{"compound": "double-layer TaTe2Cl2", "method": "ML-r²SCAN+rVV10", "remark": "this method failed a lab check", "separation work [J/m^2]": 0.250}
{"compound": "bilayer MnTe", "method": "ML-r²SCAN+rVV10", "remark": "this method failed a lab check", "separation work [J/m^2]": 0.318}
{"compound": "double-layer MoPBr3", "method": "ML-r²SCAN+rVV10", "remark": "this method failed a lab check", "separation work [J/m^2]": 0.204}
{"compound": "double-layer NiI2O8", "method": "ML-r²SCAN+rVV10", "remark": "this method failed a lab check", "separation work [J/m^2]": 0.502}
{"compound": "double-layer Ru2LaTe2", "method": "ML-r²SCAN+rVV10", "remark": "this method failed a lab check", "separation work [J/m^2]": 0.453}
{"compound": "bilayer SbS2", "method": "ML-r²SCAN+rVV10", "remark": "this method failed a lab check", "separation work [J/m^2]": 0.318}
{"compound": "double-layer TiSe5", "method": "ML-r²SCAN+rVV10", "remark": "this method failed a lab check", "separation work [J/m^2]": 0.288}
{"compound": "double-layer Bi4Co2PdSe12", "method": "ML-r²SCAN+rVV10", "remark": "this method failed a lab check", "separation work [J/m^2]": 0.449}
{"compound": "double-layer NbRuTe4", "method": "ML-r²SCAN+rVV10", "remark": "this method failed a lab check", "separation work [J/m^2]": 0.372}
{"compound": "double-layer Mg2Al2Se5", "method": "ML-r²SCAN+rVV10", "remark": "this method failed a lab check", "separation work [J/m^2]": 0.239}
{"compound": "double-layer PdAsS", "method": "ML-r²SCAN+rVV10", "remark": "this method failed a lab check", "separation work [J/m^2]": 0.458}
{"compound": "double-layer FeGeTe3", "method": "ML-r²SCAN+rVV10", "remark": "this method failed a lab check", "separation work [J/m^2]": 0.306}